A fitted model's guesses (not calculations):

When Ra4SbAsO [I4mm, tetragonal] (at a temperature of 300 K) is calculated with ML-r2SCAN+rVV10, the lattice thermal conductivity at a grain size of 100 nm is 0.61 W/(m K). When Sr2PaNbF14 [Cmc21, orthorhombic] (at a temperature of 300 K) is calculated with ML-r2SCAN, the lattice thermal conductivity at a grain size of 100 nm is 0.71 W/(m K).